| Formula | Method | Remark | Young's modulus [GPa] |
|---|---|---|---|
| a-(ZnO)0.66(CaO)0.34 | ML-r²SCAN+rVV10 | a learned potential made the glass | 79 |
| a-(CaO)0.6(ZrO2)0.24(HfO2)0.16 | ML-r²SCAN+rVV10 | a learned potential made the glass | 94 |
| a-P0.7B0.3O1.886N0.21 | ML-r²SCAN+rVV10 | a learned potential made the glass | 57 |
| a-(WO3)0.79(SiO2)0.21 | ML-r²SCAN+rVV10 | a learned potential made the glass | 39.8 |